Neural-network predictions for possibly hypothetical materials (not simulated directly).

[ML-HSE06 hybrid DFT] CdGaAsS (R3m, No. 160), S_{As} (remark: further charges may be stable): transition level below conduction band (+1/0) = 0.01 eV
[ML-r²SCAN with HSE06 band edges] Cd6Te3SeS2 (I-42d), interstitial Te (remark: further charges may be stable): transition level below conduction band (+1/0) = 1.03 eV
[ML-HSE06 hybrid DFT] AgIn3P2Se2 (P-4m2, No. 115), Cl_{Se} (remark: further charges may be stable): transition level below conduction band (+1/0) = 0.00 eV
[ML-HSE06 hybrid DFT] Al3CdIn2GeSb7 (P1, No. 1), Ge_{In} (remark: further charges may be stable): transition level below conduction band (+1/0) = 0.12 eV
[ML-DD-RSH-CAM] Ag3SbSe2Te2 (C2, No. 5), W_{Sb} (remark: further charges may be stable): transition level below conduction band (+1/0) = 0.05 eV
[ML-HSE06 hybrid DFT] Y2O3 (yttrium oxide) (P-3m1, trigonal), Mn atom occupying an Y lattice site (remark: further charges may be stable): transition level below conduction band (+1/0) = 4.17 eV
[ML-r²SCAN with HSE06 band edges] Li3BS3 (Pnma, No. 62), O_{S} (remark: further charges may be stable): transition level below conduction band (+1/0) = 3.77 eV
[ML-HSE06 hybrid DFT] Ag2ScInO4 (P-3m1), Zr on Sc's site (remark: further charges may be stable): transition level below conduction band (+1/0) = 0.01 eV
[ML-DD-RSH-CAM] ordered AlSb0.5As0.5 (P-4m2, No. 115), Sb_{Al} (remark: further charges may be stable): transition level below conduction band (+1/0) = 0.41 eV
[ML-HSE06 hybrid DFT] rock-salt KH, Ba_{K} (remark: further charges may be stable): transition level below conduction band (+1/0) = 0.24 eV
[ML-HSE06 hybrid DFT] BeRh2Se4 (Fd-3m, No. 227), Tb_{Be} (remark: further charges may be stable; 4f levels left out): transition level below conduction band (+1/0) = 0.09 eV
[ML-r²SCAN with HSE06 band edges] ZnSiAs2 (I-42d, No. 122), Mn_{Zn} (remark: further charges may be stable): transition level below conduction band (+1/0) = 1.85 eV
[ML-r²SCAN with HSE06 band edges] Sr2Lu2O5 (C2/m), interstitial O (remark: further charges may be stable): transition level below conduction band (+1/0) = 4.39 eV
[ML-HSE06 hybrid DFT] KTl2BSe3 (P21/m, No. 11), Se_{B} (remark: further charges may be stable): transition level below conduction band (+1/0) = 1.23 eV
[ML-r²SCAN with HSE06 band edges] Ca4SiN4 (P21/c, No. 14), Eu_{Ca} (remark: further charges may be stable): transition level below conduction band (+1/0) = 1.11 eV
[ML-r²SCAN+rVV10 with HSE06 band edges] Cs3GeAsS6 (Cm, No. 8), Sb_{Ge} (remark: further charges may be stable): transition level below conduction band (+1/0) = 1.64 eV